crystal & space group & system & method & remark & transition level ε(-/0) measured from the VBM [eV] \\
\hline
MgCdZn2Se4 & I-42m & Li on Zn's site & ML-r2SCAN+rVV10 with HSE06 band edges & further charges may be stable & 0.31 \\
PtSiSb & Pbca, no. 61 & La_{Sb} defect & ML-HSE & further charges may be stable & 0.19 \\
MoTe2 & P-6m2 & Sb on Te's site & ML-r2SCAN+rVV10 with HSE06 band edges & further charges may be stable & 0.18 \\
AgMg2InSe4 & I-42m & As on Se's site & ML-HSE & further charges may be stable & 1.14 \\
YSbO4 & C2/c, no. 15 & V_{Sb} defect & ML-r2SCAN with HSE06 band edges & further charges may be stable & 2.14 \\
calcium molybdenum oxide CaMoO4 & I41/a, no. 88 & H_{i} defect & ML-HSE & further charges may be stable & 4.71 \\
hafnium selenide HfSe3 & P21/m, no. 11 & N_{Se} defect & ML-DD-RSH-CAM & further charges may be stable & 0.44 \\
LaTiNbO6 & P3 & N on O's site & ML-PBE0 & further charges may be stable & 2.19 \\
Na4CePu3S8 & R-3m & Na vacancy & ML-r2SCAN+rVV10 with HSE06 band edges & further charges may be stable & 0.62 \\
barium calcium tungsten oxide Ba2CaWO6 & I4/m, no. 87 & Li_{Ca} defect & ML-r2SCAN with HSE06 band edges & further charges may be stable & 0.96 \\
In4Ge3As4Se18 & F-43m, no. 216 & Al_{Ge} defect & ML-r2SCAN+rVV10 with HSE06 band edges & further charges may be stable & 0.17 \\
sperrylite (PtAs2) & - & V_{As} defect & ML-r2SCAN with HSE06 band edges & further charges may be stable & 0.40 \\
ordered CuIn0.5Al0.5Te2 & I-42m, no. 121 & Mg_{In} defect & ML-DD-RSH-CAM & further charges may be stable & 0.03 \\
chalcopyrite MgGeSb2 & - & Sn_{Sb} defect & ML-r2SCAN+rVV10 with HSE06 band edges & further charges may be stable & 0.26 \\
strontium calcium lead selenide SrCaPbSe3 & I4mm, no. 107 & Sn_{Pb} defect & ML-HSE & further charges may be stable & 1.57 \\
praseodymium yttrium oxide Pr3YO6 & R-3, no. 148 & Br_{O} defect & ML-r2SCAN with HSE06 band edges & further charges may be stable; 4f levels left out & 5.13 \\